All results below come from a machine-learned surrogate that estimates what the named method would give; none is a calculation or measurement. Some random noise has been added.

If you need the association energy (neutral defects, positive means attraction) for substitutional P next to Cr at an interstitial site in Si-I, ML-estimated HSE06 gives about 0.5 eV.
In ML-estimated HSE06, the binding energy of the complex (neutral pair from neutral constituents, isolated defects minus complex) associated with a W–Y defect pair (W$_{i}$–Y$_{Cu}$) in cuprite (copper(I) oxide) is about 1.5 eV.
In ML-estimated HSE06, the binding energy (positive if they attract) (between neutral defects) associated with the complex formed by a substitutional magnesium dopant and zirconium at an interstitial site in diamond-cubic Ge (#227) is 1.8 eV.
In ML-estimated HSE06, the E_bind (neutral pair from neutral constituents, positive if bound) associated with the (Mn(Ti)–B(i)) defect complex in tetragonal STO is about 3.98 eV.
ML-estimated r²SCAN+rVV10 predicts the work of separation for an interface holding chlorine at a dose of 9.1e14 cm^-2 between Au (111) and NbC (110) (rock salt structure) (remark: this method has passed no lab check, and failed one on pairs that react) to be about 0.6 J/m2.
This section concerns a complex of a copper dopant on a silicon site and interstitial lithium (Cu$_\text{Si}$–Li$_\text{i}$) in 4H-silicon carbide, whose binding energy (positive if they attract) (between neutral defects) in ML-estimated HSE06 is 3.21 eV.
[ML-estimated HSE06] The binding energy of the complex (neutral defects, positive if bound) for a substitutional In impurity at the Ge site neighboring a substitutional Re impurity at the Ge site in zinc blende SiGe (an ordered alloy) is about 0.50 eV.
The predicted complex binding energy (neutral pair from neutral constituents, energy cost of separating the pair) for Ga(C)-V(C) in C (Fd-3m), using ML-estimated HSE06, is 6.22 eV.
Question: For carbon occupying one Ge site at the buried interface of RhGe-covered Ge (001) (remark: an idealized interface), what is the interface segregation energy in ML-estimated r2SCAN? Answer: -0.3 eV.
In this work, the interstitial trapping energy for an extra manganese atom between lattice sites trapped by a single C4V defect in silicon-I (remark: all defects neutral) at the ML-estimated HSE06 level is 1.48 eV.
Based on ML-estimated HSE06, the interstitial trapping energy (energy before capture minus energy after, neutral charge states throughout) for an interstitial fluorine atom trapped by the N4V complex in Ge is estimated at 1.38 eV.
If ML-estimated HSE06 is used for the Ni–Cd complex (Ni_i–Cd_Si) in Si-I, the resulting binding energy (neutral defects, positive = bound) is 1.9 eV.
The ML-estimated HSE06 complex binding energy (neutral pair from neutral constituents, > 0 is attractive) for the Nb_Al-S_As associate in zinc blende AlAs is about 0.4 eV.
For an interface between NiZn and Si (001) containing nitrogen at a site normally held by Si (remark: an idealized interface), ML-estimated r2SCAN gives the bulk-to-interface transfer energy (dopant energy at the best interface site minus that in the semiconductor) as -1.8 eV.
This section concerns one chromium atom in an interstitial position at the boundary between Ge (001) and a film of Y₂Au (relaxed from COD 2018284) (remark: an idealized interface), whose minimum segregation energy (interface minus semiconductor interior, at the most favourable site) in ML-estimated r2SCAN is about -2.0 eV.
According to ML-estimated r2SCAN, the work of separation (relaxed separated slabs minus the joined interface, per unit area, with the impurity on its preferred side) for an interface holding 8.3 atoms of chlorine per square nanometre between Mg (0001) and V-terminated V₃Si (001) (A15 structure) (remark: not checked against measurements) equals about 0.58 J/m2.
When a Naᵢ-Cu_Ge pair in zinc-blende Si₀.₅Ge₀.₅ (chemically ordered alloy) is treated with ML-estimated HSE06, the E_bind for neutral defects (isolated defects minus complex) is 1.4 eV.
Note that the ML-estimated HSE06 binding energy (positive if they attract) (between neutral defects) for the V(Ti)–C(Ti) complex in anatase titanium dioxide (No. 141) is about 0.6 eV.
